Estimated by a model fitted to DFT

Compound, Method, Ideal work of separation [J/m^2]
Cmcm YSi(111) on P-421c Pd4Se(110), estimated r2SCAN+rVV10, 3.65
K2Se(111) grown on AgScO2(01-12), estimated r2SCAN+rVV10, 0.4